Estimated by a model fitted to DFT

When CdSiAs₂(110) [I4̄2d] on top of BeTe(110) [F4̄3m] is calculated with surrogate r2SCAN+rVV10, the work of separation is 1.21 J/m².

When Pnma PtSi(100) on Fm-3m Rh(100) is calculated with surrogate r2SCAN+rVV10, the work of separation is 4.3 J/m².

We ran surrogate r2SCAN+rVV10 on Mg(0001) [P6₃/mmc] on top of ZnGeO₃(0001) [R3̄] (remark: this method failed a lab check: work of separation) and found that its work of separation is 1.11 J/m².

When YGe₃(010) [Cmcm] on top of Nb₃B₂(100) [P4/mbm] is calculated with surrogate r2SCAN+rVV10, the work of separation is 3.74 J/m².